Surrogate-model predictions

[ML-estimated r2SCAN+rVV10] I4/mmm ZrH2(101) on Im-3m Li(111): work of separation (WoS) = 1.4 J m-2
[ML-estimated r2SCAN+rVV10] I4/mmm Sr2TiO4(001) covered by R-3m CaCN2(01-12): work of separation (WoS) = 0.6 J m-2
[ML-estimated r2SCAN+rVV10] I4/mmm TiH2(101) on 4H SiC(10-10) (remark: this method failed a lab check: work of separation): work of separation (WoS) = 2.6 J m-2
[ML-estimated r2SCAN+rVV10] R-3m NaInSe2(10-14) covered by Pm-3m CuAu3(110) (remark: this method failed a lab check: work of separation): work of separation (WoS) = 1 J m-2
[ML-estimated r2SCAN+rVV10] P63/mcm Hf5Si3(10-10) on C2/m Sr2Ru3O10(10-1): work of separation (WoS) = 6.2 J m-2
[ML-estimated r2SCAN+rVV10] CuZn(110)/Ti5Si3(10−10) (remark: this method has passed no lab check, and failed one on pairs that react): interfacial cleavage energy = 3.5 J m-2
[ML-estimated r2SCAN+rVV10] R-3c IrF3(10-14) covered by P2_1/m ZrS3(001): work of separation (WoS) = 1.6 J m-2
[ML-estimated r2SCAN+rVV10] R3m InSe(0001) covered by P-3m1 SrMg2N2(0001): work of separation (WoS) = 0.4 J m-2
[ML-estimated r2SCAN+rVV10] P63/mmc La(0001) on Cmcm Nb2B3(111): work of separation (WoS) = 3 J m-2
[ML-estimated r2SCAN+rVV10] P-3m1 SnSe2(0001) covered by P2_13 RhSi(111) (remark: this method failed a lab check: work of separation): work of separation (WoS) = 1.6 J m-2
[ML-estimated r2SCAN+rVV10] P-6m2 LiPd(10-11) on Fm-3m Tl2PtCl6(110) (remark: this method failed a lab check: work of separation): work of separation (WoS) = 1.9 J m-2
[ML-estimated r2SCAN+rVV10] P-42_1m BaSe3(100) covered by R-3 SbI3(01-12): work of separation (WoS) = 0.5 J m-2
[ML-estimated r2SCAN+rVV10] Fd-3m MgCu2(111) covered by Fm-3m La(111): work of separation (WoS) = 2.6 J m-2
[ML-estimated r2SCAN+rVV10] Fm-3m NbC(100) on P63/mmc MoS2(0001) (remark: this method failed a lab check: work of separation): work of separation (WoS) = 0.7 J m-2
[ML-estimated r2SCAN+rVV10] Pm-3m PbTiO3(110) on I4/mcm AgAuF4(100): work of separation (WoS) = 0.7 J m-2
[ML-estimated r2SCAN+rVV10] P2/c ZnWO4(110) covered by R3m ZrCl2(0001): work of separation (WoS) = 0.3 J m-2
[ML-estimated r2SCAN+rVV10] Al3Sc(111)/PtCoO2(11−20) (remark: this method has passed no lab check, and failed one on pairs that react): interfacial cleavage energy = 3.5 J m-2
[ML-estimated r2SCAN+rVV10] Im-3m Nb(100) on Pa-3 SrN2O6(100) (remark: this method failed a lab check: work of separation): work of separation (WoS) = 4.7 J m-2
[ML-estimated r2SCAN+rVV10] R-3m Bi2Te2Se(0001) covered by I4/mmm Hf3Te2(001) (remark: this method failed a lab check: work of separation): work of separation (WoS) = 0.3 J m-2
[ML-estimated r2SCAN+rVV10] Im-3m Li(111) covered by P6_222 NbSi2(0001): work of separation (WoS) = 2.2 J m-2
[ML-estimated r2SCAN+rVV10] Pm-3m TiTc(110) covered by P4/mbm Mo3B2(201): work of separation (WoS) = 5.6 J m-2
[ML-estimated r2SCAN+rVV10] Im-3m Na(110) on Pm-3m VIr3(100): work of separation (WoS) = 1.8 J m-2
[ML-estimated r2SCAN+rVV10] Fd-3m Ge(100) covered by P4_2/mnm MgF2(101): work of separation (WoS) = 0.4 J m-2
[ML-estimated r2SCAN+rVV10] Fm-3m Ir(100) on C2/m Ni3Sn4(20-1): work of separation (WoS) = 3.9 J m-2
[ML-estimated r2SCAN+rVV10] Pnnm PtO2(110) covered by R-3c GaF3(01-12): work of separation (WoS) = 0.8 J m-2
[ML-estimated r2SCAN+rVV10] Immm Rb2PtS2(011) covered by I4/mmm Rb2CaH4(001): work of separation (WoS) = 0.3 J m-2
[ML-estimated r2SCAN+rVV10] Fd-3m ZnCr2O4(100) covered by P4/mmm BaNb4O6(100) (remark: this method failed a lab check: work of separation): work of separation (WoS) = 2.9 J m-2
[ML-estimated r2SCAN+rVV10] C2/m Ti8Se3(20-1) covered by Pm-3m VTc(100): work of separation (WoS) = 5.3 J m-2
[ML-estimated r2SCAN+rVV10] P21/c MoO2(100) on P-62m Pd2Ge(11-21): work of separation (WoS) = 1.4 J m-2
[ML-estimated r2SCAN+rVV10] I4/mmm TiH2(112) covered by P4/mbm Mo3B2(100): work of separation (WoS) = 3.8 J m-2
[ML-estimated r2SCAN+rVV10] P-3m1 CaMg2N2(0001) covered by Pm-3m TmTl(111) (remark: this method failed a lab check: work of separation): work of separation (WoS) = 1.3 J m-2
[ML-estimated r2SCAN+rVV10] R-3m CdCN2(01-12) on P2/c InTaO4(010): work of separation (WoS) = 1.1 J m-2